Predictions of a model fitted to DFT for possibly hypothetical materials:

We ran ML-DFT (LDA) on the (010) surface of La3Al6ZnPd7Au3 [Pmm2] and found that its E_vac − EF is 4.20 eV.